Estimates for ideal, clean interfaces

At the ML-estimated r²SCAN+rVV10 level, Im-3m Ta(100) on I4/mcm TiSb2(101) shows an ideal work of separation of 3.28 J/m2.

At the ML-estimated r²SCAN+rVV10 level, Cr$_{3}$C$_{2}$(100)/ZnSe(100) (remark: this method failed a lab check: work of separation) shows an ideal work of separation of 2.25 J/m2.

At the ML-estimated r²SCAN+rVV10 level, AlP(111)A/TlErS$_{2}$(0001) shows an ideal work of separation of 0.48 J/m2.

According to ML-estimated r²SCAN+rVV10, Nb$_{3}$Pt(111)/SrZn$_{2}$As$_{2}$(0001) (remark: this method failed a lab check: work of separation) has an ideal work of separation of 2.86 J/m2.

According to ML-estimated r²SCAN+rVV10, NaCl(110)/Ca$_{3}$WO$_{6}$(10$\bar{1}$) has an ideal work of separation of 1.09 J/m2.

At the ML-estimated r²SCAN+rVV10 level, YCu$_{5}$(10$\bar{1}$0)/triclinic HfZrO$_{4}$(101) [baddeleyite (-101)] (remark: this method failed a lab check: work of separation) shows an ideal work of separation of 2.02 J/m2.

According to ML-estimated r²SCAN+rVV10, AlTi$_{4}$N$_{3}$(0001)/W$_{2}$C(010) has an ideal work of separation of 5.39 J/m2.

According to ML-estimated r²SCAN+rVV10, WC(11$\bar{2}$0)/Pt$_{2}$Si(101) has an ideal work of separation of 3.37 J/m2.

At the ML-estimated r²SCAN+rVV10 level, Y$_{2}$C(0001)/RuAl(100) shows an ideal work of separation of 3.99 J/m2.

According to ML-estimated r²SCAN+rVV10, HoHg(111)/DyH$_{2}$(110) has an ideal work of separation of 1.69 J/m2.

At the ML-estimated r²SCAN+rVV10 level, P21/m TaS3(10-1) on Pm-3n V3Sb(110) shows an ideal work of separation of 3.88 J/m2.

At the ML-estimated r²SCAN+rVV10 level, the Al(111)/NbB(010) interface (remark: this method has passed no lab check, and failed one on pairs that react) shows an ideal work of separation of 3.55 J/m2.

According to ML-estimated r²SCAN+rVV10, NbGe$_{2}$(0001)/TbZn(111) has an ideal work of separation of 3.05 J/m2.

At the ML-estimated r²SCAN+rVV10 level, NiS(10$\bar{1}$1)/MoP(0001) shows an ideal work of separation of 3.66 J/m2.

According to ML-estimated r²SCAN+rVV10, Zr$_{3}$Ge(100)/Sr$_{4}$As$_{2}$O(001) (remark: this method failed a lab check: work of separation) has an ideal work of separation of 1.4 J/m2.

According to ML-estimated r²SCAN+rVV10, R-3m Ti8C5(01-12) on P-6m2 TaN(10-10) has an ideal work of separation of 2.37 J/m2.

At the ML-estimated r²SCAN+rVV10 level, Re(0001)/Tm(0001) shows an ideal work of separation of 3.95 J/m2.

According to ML-estimated r²SCAN+rVV10, Fm-3m ScB12(111) on Fd-3m NdMg2(100) has an ideal work of separation of 3.6 J/m2.

According to ML-estimated r²SCAN+rVV10, Nb$_{5}$N$_{6}$(0001)/In(101) has an ideal work of separation of 1.84 J/m2.

According to ML-estimated r²SCAN+rVV10, TbVO4 (100)/BaSnF6 (11-20) has an ideal work of separation of 0.62 J/m2.

According to ML-estimated r²SCAN+rVV10, Cu$_{15}$Si$_{4}$(110)/RbAu(110) (remark: this method failed a lab check: work of separation) has an ideal work of separation of 1.3 J/m2.

According to ML-estimated r²SCAN+rVV10, cubic ZrO$_{2}$(110)/AgGaTe$_{2}$(110) has an ideal work of separation of 0.81 J/m2.

According to ML-estimated r²SCAN+rVV10, NdZn(100)/Sn$_{2}$S$_{3}$(001) (remark: this method failed a lab check: work of separation) has an ideal work of separation of 3.32 J/m2.

According to ML-estimated r²SCAN+rVV10, LaRh$_{2}$(110)/FeSn(10$\bar{1}$0) has an ideal work of separation of 2.77 J/m2.